Surrogate-model predictions

{"compound": "diamond (C)", "system": "nearest-neighbor pair of interstitial beryllium and silicon replacing a carbon atom", "method": "estimated HSE06", "remark": "shallow levels aren't counted", "transition level above valence band (+1/0) [eV]": 3.26}
{"compound": "Hf0.5Zr0.5O2 in hafnia's polar orthorhombic form, with Hf and Zr in alternate (001) planes", "system": "Li_i interstitial beside a Li_i interstitial", "method": "estimated HSE06", "remark": "shallow levels aren't counted", "thermodynamic 0/-1 level above the valence band [eV]": 5.46}
{"compound": "wurtzite GaN", "system": "complex of manganese in place of one gallium atom and a Cu_i interstitial", "method": "ML-predicted HSE06", "remark": "shallow levels aren't counted", "thermodynamic +1/0 level above the valence band [eV]": 1.39}
{"compound": "cubic Y2O3", "space_group": "Ia-3", "system": "one Be atom in an interstitial position adjacent to the Na interstitial", "method": "ML-HSE06", "remark": "shallow levels aren't counted", "+1/0 ionization level above the VBM [eV]": 5.26}
{"compound": "wurtzite AlN", "space_group": "P63mc", "system": "interstitial Cl atom and one Re atom in place of a host Al atom on neighbouring sites", "method": "estimated HSE06", "remark": "shallow levels aren't counted", "transition level for -1/-2 relative to the VBM [eV]": 5.13}
{"compound": "α-Al2O3", "space_group": "R-3c", "system": "complex of a Te_O substitution and an extra, interstitial iron atom", "method": "ML-estimated HSE06", "remark": "shallow levels aren't counted", "+3/+2 thermodynamic level (from VBM) [eV]": 1.68}
{"compound": "monoclinic HfO2", "space_group": "P21/c", "system": "Cr_i interstitial beside Ca at a Hf site", "method": "ML-HSE06", "remark": "shallow levels aren't counted", "position of the +2/+1 level above the VBM [eV]": 1.63}
{"compound": "hafnon (HfSiO4)", "system": "one Fe atom in place of a host Hf atom adjacent to As occupying one Hf site", "method": "estimated HSE06", "remark": "shallow levels aren't counted", "transition level above valence band (-1/-2) [eV]": 4.02}
{"compound": "beta-Si3N4", "space_group": "P63/m", "system": "Cd on Si's site next to Si on N's site", "method": "ML-estimated HSE06", "remark": "shallow levels aren't counted", "ε(+3/+2) referenced to the valence band edge [eV]": 0.78}
{"compound": "low quartz (SiO2)", "system": "interstitial F and the N_i defect side by side", "method": "estimated HSE06", "remark": "shallow levels aren't counted", "transition level above valence band (+1/0) [eV]": 1.96}
{"compound": "4H-SiC", "space_group": "P63mc", "system": "As on Si's site next to Be on C's site", "method": "surrogate HSE06", "remark": "shallow levels aren't counted", "+1/0 thermodynamic level (from VBM) [eV]": 0.51}
{"compound": "wurtzite BeO", "space_group": "P63mc", "system": "complex of N in place of one O atom and a Sr_Be substitution", "method": "estimated HSE06", "remark": "shallow levels aren't counted", "(+2/+1) level measured from the valence band maximum [eV]": 0.78}
{"compound": "monoclinic Ga2O3", "system": "Sc atom occupying a Ga site beside a Cu_Ga substitution", "method": "surrogate HSE06", "remark": "shallow levels aren't counted", "ε(+1/0) referenced to the valence band edge [eV]": 0.57}
{"compound": "cubic InP", "space_group": "F-43m", "system": "nearest-neighbour pair of interstitial Cl and an interstitial Cr atom", "method": "ML-HSE06", "remark": "shallow levels aren't counted", "transition level above valence band (0/-1) [eV]": 1.32}
{"compound": "anatase (TiO2)", "system": "nearest-neighbor pair of a C atom occupying an O site and As in place of one Ti atom", "method": "surrogate HSE06", "remark": "shallow levels aren't counted", "transition level above valence band (+1/-1) [eV]": 3.29}
{"compound": "rutile SnO2", "system": "C at a site normally held by O directly beside Ta at a site normally held by Sn", "method": "ML-estimated HSE06", "remark": "shallow levels aren't counted", "transition level above valence band (+5/+3) [eV]": 1.27}